A fitted model's guesses (not calculations)

Q: What does ML-r²SCAN give for C<sub>10</sub>H<sub>12</sub>O<sub>3</sub> (P2<sub>1</sub>, No. 4) (remark: without LO-TO splitting)?
A: The maximum zone-center phonon frequency (no LO-TO splitting) is 3185 1/cm.

Task: estimate the ML-r2SCAN+rVV10 result for La<sub>3</sub>Sr<sub>3</sub>As<sub>4</sub>P<sub>2</sub> (P-62m, No. 189) (remark: without LO-TO splitting).
Answer: maximum zone-center phonon frequency (no LO-TO splitting) 332 1/cm

Q: What does ML-r2SCAN+U give for Ba<sub>3</sub>Np<sub>3</sub>In<sub>4</sub>GeO<sub>20</sub> (P2<sub>1</sub>/m, No. 11) (remark: without LO-TO splitting)?
A: The maximum zone-center phonon frequency (no LO-TO splitting) is 800 1/cm.

Task: estimate the ML-r2SCAN+rVV10 result for Y<sub>6</sub>CoAs<sub>2</sub> (yttrium cobalt arsenide) (Imm2, No. 44) (remark: without LO-TO splitting).
Answer: maximum zone-center phonon frequency (no LO-TO splitting) 215 1/cm

Q: What does ML-r2SCAN+U give for Cd(VO)<sub>2</sub>(PO<sub>4</sub>)<sub>2</sub> (P2<sub>1</sub>/c, No. 14) (remark: without LO-TO splitting)?
A: The maximum zone-center phonon frequency (no LO-TO splitting) is 1177 1/cm.

Task: estimate the ML-r2SCANh result for Ca<sub>6</sub>GeO<sub>8</sub> (Fm-3m, No. 225) (remark: without LO-TO splitting).
Answer: maximum zone-center phonon frequency (no LO-TO splitting) 548 1/cm

Task: estimate the ML-r²SCAN result for Rh<sub>2</sub>Ge<sub>2</sub>O<sub>7</sub> (Fd-3m, No. 227) (remark: without LO-TO splitting).
Answer: maximum zone-center phonon frequency (no LO-TO splitting) 783 1/cm

Q: What does ML-r²SCAN give for ZnFeCrS<sub>4</sub> (zinc iron chromium sulfide) (Imma, No. 74) (remark: without LO-TO splitting)?
A: The maximum zone-center phonon frequency (no LO-TO splitting) is 393 1/cm.